Machine-learning estimates, not calculations

Calculations on tetragonal NbAs (103) on cubic Ni (100) with ML-estimated r²SCAN+rVV10 yield an ideal work of separation of 3.32 J m⁻².

With ML-estimated r²SCAN+rVV10, we obtain for cubic LaP (100) on cubic SrTiO3 (100) an ideal work of separation of 1 J m⁻².

With ML-estimated r²SCAN+rVV10, we obtain for orthorhombic ZrGe2 (010) on orthorhombic Sr2Ge (001) (remark: this method failed a lab check: work of separation) an ideal work of separation of 1.63 J m⁻².

Calculations on Pm-3m Cu3Au(111) on P42/mnm GeO2(101) with ML-estimated r²SCAN+rVV10 (remark: this method failed a lab check: work of separation) yield an ideal work of separation of 1.34 J m⁻².

Calculations on orthorhombic Ag3Sn (100) on cubic YP (100) with ML-estimated r²SCAN+rVV10 yield an ideal work of separation of 1.08 J m⁻².

With ML-estimated r²SCAN+rVV10, we obtain for hexagonal YGa2 (0001) on hexagonal ZnO (0001)A (remark: this method failed a lab check: work of separation) an ideal work of separation of 4.36 J m⁻².

Calculations on hexagonal BaNiO3 (10-10) on cubic Rb2Se (111) with ML-estimated r²SCAN+rVV10 yield an ideal work of separation of 0.7 J m⁻².

Calculations on cubic Li (111) on rhombohedral Y6WO12 (10-11) with ML-estimated r²SCAN+rVV10 (remark: this method failed a lab check: work of separation) yield an ideal work of separation of 1.99 J m⁻².

Calculations on tetragonal TaAs (103) on orthorhombic SrCaGe (001) with ML-estimated r²SCAN+rVV10 (remark: this method failed a lab check: work of separation) yield an ideal work of separation of 1.52 J m⁻².

With ML-estimated r²SCAN+rVV10, we obtain for orthorhombic V6Si5 (110) on cubic LuPd (111) an ideal work of separation of 3.15 J m⁻².

With ML-estimated r²SCAN+rVV10, we obtain for orthorhombic Ba3P4 (010) on hexagonal CdBr2 (0001) [4H polytype] an ideal work of separation of 0.36 J m⁻².

Calculations on hexagonal YbSi2 (10-11) on hexagonal LiNbO2 (0001) with ML-estimated r²SCAN+rVV10 (remark: this method failed a lab check: work of separation) yield an ideal work of separation of 0.63 J m⁻².